Rough figures, taken from calculations and perturbed at random

approximate DFT-HSE06 run on 4H-SiC, pair made of P at the C position and vanadium at the Si position finished: transition level above valence band (+1/0) = 1.22 eV
approximate r2SCAN run on tetragonal SrTiO3, Sb interstitial in charge state +5 finished: hopping barrier for long-range diffusion (in all three dimensions) = 3.51 eV
approximate HSE06 run on ferroelectric orthorhombic HfO2, F_O-N_O complex finished: thermodynamic charge transition level (+2/+1) from the valence band = 1.45 eV
approximate HSE06 run on wurtzite AlN (P63mc), Mg_Al-V_N pair finished: transition level above valence band (0/-1) = 4.46 eV
approximate HSE06 run on La2O3 (P-3m1), Ni interstitial, q = +2, hexagonal, unpaired electrons: 2 (remark: The lowest form's or the saddle's largest moves, in the smaller cell and then in HSE06, add up to over 0.8 Å, so HSE06's value is less sure) finished: energy barrier for diffusion (excluding formation) (within the (0 0 1) plane) = 0.41 eV
approximate HSE06 run on zinc-blende InP, C on P's site next to Cd on In's site (remark: C_P–Cd_In can rearrange into a lower defect) finished: transition level above valence band (-1/-2) = 0.14 eV
approximate HSE06 run on cubic CaF2, extra, interstitial F atom (remark: the host may rearrange around F_i(+1)) finished: energy of the +1/0 transition above the valence band top = 1.26 eV
approximate HSE06 run on silicon, N-on-Si substitution in the first coordination shell of Au on the Si sublattice (remark: at or just beyond a band edge in HSE06) finished: thermodynamic -1/-2 level above the valence band = 1.26 eV
approximate HSE06 run on bixbyite Sc2O3, nearest-neighbor pair of interstitial H and F replacing an O atom finished: position of the -1/-2 level above the VBM = 5.61 eV
approximate HSE06 run on HfZrO4 (Pc), complex of Ta on the Hf site and the Hf vacancy, an ordered alloy finished: energy of the -1/-3 transition above the valence band top = 1.69 eV
approximate HSE06 run on α-quartz SiO2 (P3221), C on Si's site next to interstitial O finished: binding energy of the complex formed via C_Si(0) + O_i(0) → C_Si–O_i(0) = 1.16 eV
approximate HSE06 run on monoclinic ZrO2, nearest-neighbor pair of silicon in place of one zirconium atom and scandium in place of one zirconium atom (remark: some electrons of Sc_Zr–Si_Zr(-2) may be the host's own; some electrons of Sc_Zr–Si_Zr(-3) may be the host's own) finished: -2/-3 thermodynamic level below the CBM = 0.27 eV
approximate HSE06 run on wurtzite GaN (P63mc), Al_Ga-C_Ga complex finished: binding energy (positive if they attract) (Al_Ga(0) + C_Ga(+1) → Al_Ga–C_Ga(+1)) = -0.16 eV
approximate HSE06 run on MgO (Fm-3m), titanium replacing a magnesium atom next to the oxygen vacancy (remark: Ti_Mg–v_O(+4) may not be converged) finished: equilibrium binding energy at the valence band's top = -1.58 eV
approximate HSE06 run on wurtzite BeO (P63mc), nearest-neighbor pair of a vacant O site and Li substituting for Be finished: binding energy (positive if they attract) (Li_Be(-1) + v_O(+2) → Li_Be–v_O(+1)) = 1.84 eV
approximate HSE06 run on C-type Y2O3, Ge_Y-V_Y pair (remark: Ge_Y–v_Y(-4) may not be converged) finished: location of ε(-2/-4) above the valence band edge = 4.68 eV